MnIn(SiO₃)₂ (P1̄, No. 2) | ML-r2SCAN+U | elastic constant (C44) 50.4 GPa
Ce21ZnIn3Rh2N2 (I4/mmm) | ML-r²SCAN | elastic constant (C44) 26.7 GPa
AuFe₂₂ (Fd3̄m, No. 227) | ML-r²SCAN | elastic constant (C44) 89.6 GPa
C₁₄H₁₆S₂O₈Zn (P1̄, No. 2) | ML-r2SCAN+rVV10 | elastic constant (C44) 10.3 GPa
BeGaBO₄ (I4̄, No. 82) | ML-r²SCAN | elastic constant (C44) 131.4 GPa
TbSi₆RuPt₂ (I4mm, No. 107) | ML-r²SCAN | elastic constant (C44) 65.2 GPa
GeBSbSe₃S₃ (P4̄2₁c, No. 114) | ML-r²SCAN | elastic constant (C44) 12.5 GPa
SrLaIr₂Pd₄ (P4̄m2, No. 115) | ML-r²SCAN | elastic constant (C44) 43.1 GPa
C3H8N2S2 (R32) | ML-r2SCAN+rVV10 | elastic constant (C44) 6.6 GPa
RbSi (I41/acd) | ML-r²SCAN | elastic constant (C44) 9.4 GPa
Ag₃(SO₄)F (P4̄3m, No. 215) | ML-r²SCAN | elastic constant (C44) 7.0 GPa
CaRuCo₄ (F4̄3m, No. 216) | ML-r²SCAN | elastic constant (C44) 61.3 GPa